Approximate values from a learned model for real and hypothetical materials.

Formula	Space group	Method	Result
orthorhombic Al₃PtCa	Pnma	ML-r²SCAN	imaginary dielectric function ε_2 (interband only) at 1 eV 37.2
Nb(111) (Im3̄m) on top of BaAgSb(112̄0) (P6₃/mmc), coincidence cell 3	-	ML-r2SCAN+rVV10	interface dipole (ID) 0.50 eV